Estimated by a model fitted to DFT

According to ML-r2SCAN+rVV10, cubic BeSe(110) deposited on orthorhombic AlGaN$_2$(100) [wurtzite (11-20)] has an ideal work of separation of 0.7 J/m^2. At the ML-r2SCAN+rVV10 level, the interface between Hf(0001) and WSi$_2$(001) (remark: this method has passed no lab check, and failed one on pairs that react) shows an ideal work of separation of 4.3 J/m^2. At the ML-r2SCAN+rVV10 level, monoclinic TaSe$_3$(001) deposited on L12 CuAu$_3$(110) shows an ideal work of separation of 1.2 J/m^2. According to ML-r2SCAN+rVV10, cubic TaC(100) deposited on tetragonal K$_2$PdCl$_4$(201) (remark: this method failed a lab check: work of separation) has an ideal work of separation of 0.5 J/m^2.